NaCdAlAs₂ (Cmc2₁, no. 36), at 300 K by ML-r²SCAN+rVV10 -> cutoff frequency for 90% of the phonon heat transport 142 cm-1
In₂SiF₆ (C2/m, no. 12), at 300 K by ML-r2SCAN -> cutoff frequency for 90% of the phonon heat transport 291 cm-1
Mg₂Al₂Te₂Se₃ (P3̄m1, no. 164), at 300 K by ML-r²SCAN+rVV10 -> cutoff frequency for 90% of the phonon heat transport 101 cm-1
Y2Te2S (Cmcm), at 300 K by ML-r2SCAN -> cutoff frequency for 90% of the phonon heat transport 153 cm-1
MgSiN₂ (Pbca, no. 61), at 300 K by ML-r2SCAN -> cutoff frequency for 90% of the phonon heat transport 239 cm-1
CrV(TaO₄)₂F₂ (P1̄, no. 2), at 300 K by ML-r²SCAN+U -> cutoff frequency for 90% of the phonon heat transport 259 cm-1
Sn₅O₂(AsO₄)₂ (P1̄, no. 2), at 300 K by ML-r2SCAN -> cutoff frequency for 90% of the phonon heat transport 169 cm-1
Al₂HfO₅ (Cmcm, no. 63), at 300 K by ML-r2SCAN -> cutoff frequency for 90% of the phonon heat transport 292 cm-1
SmVGa₂SeO₉ (P4̄3m, no. 215), at 300 K by ML-r²SCAN+U -> cutoff frequency for 90% of the phonon heat transport 210 cm-1
La₂MgPtO₆ (R3̄, no. 148), at 300 K by ML-r2SCAN -> cutoff frequency for 90% of the phonon heat transport 373 cm-1
BaCaY₄F₁₆ (P1̄, no. 2), at 300 K by ML-r2SCAN -> cutoff frequency for 90% of the phonon heat transport 169 cm-1
Ba₂UO₂(AsO₄)₂ (P1̄, no. 2), at 300 K by ML-r2SCAN -> cutoff frequency for 90% of the phonon heat transport 169 cm-1